A fitted model's guesses for known or invented materials:

AgI (110)/LiRhO2 (10-14) | ML-r²SCAN+rVV10 (remark: this method failed a lab check) | work of separation per unit area: 0.56 J m-2
3C-SiC (001) covered by Au5Sn | ML-r2SCAN meta-GGA | areal energy density of the interface: 0.86 J m-2
interface of AlGaP (Al fraction 0.0625) with AlGaP (Al fraction 0.3125) on GaAs(001) | ML-HSE06+SOC (remark: this method failed a lab check) | band offset VBM(first layer) − VBM(second layer): 0.16 eV
ordered Hf0.5Zr0.5Sn3O8 (space group P3) | ML-HSE06 hybrid DFT (remark: without LO-TO splitting) | highest Γ-point phonon frequency: 779 cm^-1